ScRhAuZn in F-43m by ML-r2SCAN -> plasma frequency 6.20 eV